This document contains no calculations or measurements, only machine-learned estimates of what each named method would give. Some random noise has been added.

The entry for the Nb_Ge substitutional defect with the N_Si substitutional defect as its nearest neighbour in SiGe, ordered as zinc blende (the real alloy is random) records the ML-predicted HSE06 defect-pair binding energy (all species neutral, positive for attraction) as 2.3 eV.
Modelling the Al_i defect at the interface that Ge(001) forms with Os (remark: an idealized interface) with ML-predicted r2SCAN, one finds that the best-site segregation energy (interface minus semiconductor interior) is -3.5 eV.
Turning to a single vanadium interstitial as a nearest neighbour of one Na atom in an interstitial position in Ge, the ML-predicted HSE06 pair stabilization energy (energy saved by combining two neutral defects into a neutral complex) amounts to 0.6 eV.
Note that the ML-predicted r2SCAN relaxed work of separation (impurity left on the energetically preferred surface) for the Ru(0001)/Ga-ended 211 MAX-type Ti2GaC(0001) interface after the addition of Zr at a dose of 3.5e14 cm^-2 (remark: not checked against measurements) is 3.1 J/m2.
Checked the ML-predicted HSE06 binding energy (separated minus paired, all defects neutral) for Si2N2O containing a single Be atom replacing N and As substituting for Si as nearest neighbours and got about 5.04 eV.
Estimated relaxed interfacial work of separation for δ-MoN-type MoN(0001) covered first with 2.6 atoms/nm² of O and then with Sn(100) (remark: this method has passed no lab check, and failed one on pairs that react) (ML-predicted r2SCAN+rVV10): about 1.26 J/m².
Q: What is the ML-predicted HSE06 pairwise binding energy for the first-neighbour pair formed by Mo substituting for Ge and Cd occupying one Ge site in Ge (remark: all defects neutral)? A: 0.10 eV.
The value we adopt for the ML-predicted HSE06 capture energy (drop in energy on adding one neutral interstitial to the neutral cluster) of the W_i defect added to the vacancy-centred S4V cluster in germanium is 2.3 eV.
In the ML-predicted r2SCAN+rVV10 description of the Ag(111)-on-pseudobrookite-type Ta3N5(011) interface carrying B at an areal density of 6.2 nm^-2 (remark: this method failed its lab check), the relaxed work of separation (impurity left on the energetically preferred surface) is 1.1 J/m².
According to ML-predicted r2SCAN, the dopant segregation energy (positive if the dopant prefers the semiconductor interior to every interface site) for interstitial Co at the interface of Rh on Si(111) (remark: an idealized interface) equals -1.8 eV.
